# ML estimates (not first-principles results)

With ML-r2SCAN+rVV10 with HSE06 band edges, we obtain for a Pt2Ge3(001) contact to CaNb2O4(010) (remark: this method failed a lab check) a ΦBn of 2.0 eV.